Estimates for ideal, clean interfaces

ML-predicted r2SCAN+rVV10 predicts that the PtSn(101̄0) [P6₃/mmc]/YGe(010) [Cmcm] interface has a W_sep of 2.1 J m-2. ML-predicted r2SCAN+rVV10 gives the SrSn(010) [Cmcm]/Sm₂O₂Te(101) [I4/mmm] interface (remark: this method failed a lab check: work of separation) a W_sep of 0.7 J m-2. ML-predicted r2SCAN+rVV10 predicts that the Cu(100) [Fm3̄m]/GeO₂(101̄1) [P3₁21] interface (remark: this method failed a lab check: work of separation) has a W_sep of 1.92 J m-2. ML-predicted r2SCAN+rVV10 gives the Ta₂C(101̄0) [P3̄m1]/HfO₂(010) [Pbca] interface (remark: this method failed a lab check: work of separation) a W_sep of 2.91 J m-2. ML-predicted r2SCAN+rVV10 predicts that the HgCdTe₂(001) [P4̄m2] [zincblende (100)]/Ca₃SnO(110) [Pm3̄m] interface has a W_sep of 1.19 J m-2. ML-predicted r2SCAN+rVV10 predicts that the Al₄C₃(0001) [R3̄m]/YN(100) [Fm3̄m] interface has a W_sep of 1.04 J m-2. ML-predicted r2SCAN+rVV10 predicts that the Sr₂NI(101̄4) [R3̄m]/Ag₂BaS₂(101̄1) [P3̄m1] interface has a W_sep of 0.76 J m-2. ML-predicted r2SCAN+rVV10 predicts that F-43m BeS(100) on Fm-3m CdO(100) has a W_sep of 1.91 J m-2. ML-predicted r2SCAN+rVV10 gives the NaCl(110) [Fm3̄m]/CaI₂(0001) [P3̄m1] interface a W_sep of 0.18 J m-2. ML-predicted r2SCAN+rVV10 predicts that the ThCl₄(101) [I4₁/amd]/DyCl₃(010) [Cmcm] interface has a W_sep of 0.18 J m-2. ML-predicted r2SCAN+rVV10 gives the YSi(001) [Cmcm]/IrGe₄(0001) [P3₁21] interface a W_sep of 2.34 J m-2. ML-predicted r2SCAN+rVV10 predicts that the PrCd(111) [Pm3̄m]/P₂O₅(100) [Pnma] interface (remark: this method failed a lab check: work of separation) has a W_sep of 1.02 J m-2.